Machine-learning estimates, not calculations

P4/mmm NbIr(100) on Cmcm Nb2B3(010)
functional: ML-r²SCAN+rVV10
ideal work of separation: 4.78 J m⁻²

cubic YZn(111)/palmierite-type barium orthovanadate (0001) interface
functional: ML-r²SCAN+rVV10
remark: this method failed a lab check: work of separation
ideal work of separation: 0.89 J m⁻²

columbite calcium metaniobate (100)/perovskite calcium stannate (001) interface
functional: ML-r²SCAN+rVV10
ideal work of separation: 1.21 J m⁻²

cubic sodium fluoride (100)/orthorhombic Cd2GeAs4(001) interface
functional: ML-r²SCAN+rVV10
ideal work of separation: 0.22 J m⁻²

fcc copper(111)/tetragonal Cs2HgO2(001) interface
functional: ML-r²SCAN+rVV10
remark: this method failed a lab check: work of separation
ideal work of separation: 0.41 J m⁻²

Fm-3m ZrC(100) on I4/mcm BaTe2(112)
functional: ML-r²SCAN+rVV10
remark: this method failed a lab check: work of separation
ideal work of separation: 0.84 J m⁻²

tetragonal Sr4P2O(101)/triclinic Fe3Al2Si3(001) interface
functional: ML-r²SCAN+rVV10
ideal work of separation: 1.66 J m⁻²

Pm-3n V3Sn(100) on Fdd2 Ag2O3(010)
functional: ML-r²SCAN+rVV10
remark: this method failed a lab check: work of separation
ideal work of separation: 8.12 J m⁻²

monoclinic niobium ditelluride (20-1)/rhombohedral ZnPdF6(01-12) interface
functional: ML-r²SCAN+rVV10
remark: this method failed a lab check: work of separation
ideal work of separation: 0.53 J m⁻²

fcc platinum(111)/tetragonal thallium monoselenide (100) interface
functional: ML-r²SCAN+rVV10
remark: this method failed a lab check: work of separation
ideal work of separation: 1.45 J m⁻²

P6/mmm CoSn(20-21) on Fddd TiGe2(111)
functional: ML-r²SCAN+rVV10
ideal work of separation: 2.69 J m⁻²

Rh(001) on YVO4(110) (zircon structure)
functional: ML-r²SCAN+rVV10
remark: this method failed a lab check: a work of adhesion's change between two substrates
ideal work of separation: 1.32 J m⁻²

nickel(001) on top of lanthanum gallate (100)
functional: ML-r²SCAN+rVV10
remark: this method failed a lab check: a work of adhesion's change between two substrates
ideal work of separation: 1.78 J m⁻²

cubic dititanium carbide (100)/cubic potassium chloride (100) interface
functional: ML-r²SCAN+rVV10
remark: this method failed a lab check: work of separation
ideal work of separation: 0.47 J m⁻²

wurtz-stannite AgCd2GaS4(100)/cubic sodium fluoride (100) interface
functional: ML-r²SCAN+rVV10
ideal work of separation: 0.29 J m⁻²

hexagonal rhenium(0001)/orthorhombic titanium digermanide (010) interface
functional: ML-r²SCAN+rVV10
ideal work of separation: 3.65 J m⁻²